CrEuO4 (space group I4_1/a, No. 88) by ML-PBEsol+U => below-bandgap Fresnel reflectance 0.190
ordered GaTe0.25Se0.75 (space group P3m1, No. 156) by ML-hybrid DFT (HSE06) => below-bandgap Fresnel reflectance 0.208
cesium nitrate (CsNO3) (space group R3m, No. 160) by ML-DFT (r2SCAN) => below-bandgap Fresnel reflectance 0.0408
Co3IrS8Zn2 (space group P-43m, No. 215) by ML-r2SCAN and PBEsol+U => below-bandgap Fresnel reflectance 0.334
Al3As3InSb (space group R3m, No. 160) by ML-r2SCAN and r2SCAN+rVV10 => below-bandgap Fresnel reflectance 0.259
GaO14P4V (space group P1, No. 1) by ML-hybrid DFT (HSE06) => below-bandgap Fresnel reflectance 0.085
magnesium cyanamide (MgCN2) (space group I-42d, No. 122) by ML-hybrid DFT (HSE06) => below-bandgap Fresnel reflectance 0.0624
Ni2O7Th2Zn (space group P-42_1m, No. 113) by ML-DFT (r2SCAN) => below-bandgap Fresnel reflectance 0.146
Bi2BrLaO4 (space group Fdd2, No. 43) by ML-hybrid DFT (HSE06) => below-bandgap Fresnel reflectance 0.152
InLiO4Si (space group Pnma, No. 62) by ML-hybrid DFT (HSE06) => below-bandgap Fresnel reflectance 0.072
NaAuF4 (space group I4/mcm) by ML-hybrid DFT (HSE06) => below-bandgap Fresnel reflectance 0.0462
diphosphorus trioxide (P2O3) (space group P2_1/c, No. 14) by ML-r2SCAN and r2SCAN+rVV10 => below-bandgap Fresnel reflectance 0.083
O7RhSm4 (space group C2/m, No. 12) by ML-PBEsol+U => below-bandgap Fresnel reflectance 0.188
RbTa2Tl2VF18 (space group P1) by ML-DFT (r2SCAN) => below-bandgap Fresnel reflectance 0.0517
O20Ru3Ti5Zr2 (space group P6_3mc, No. 186) by ML-DFT (r2SCAN) => below-bandgap Fresnel reflectance 0.226
BaF12V2 (space group P-4m2, No. 115) by ML-hybrid DFT (HSE06) => below-bandgap Fresnel reflectance 0.0429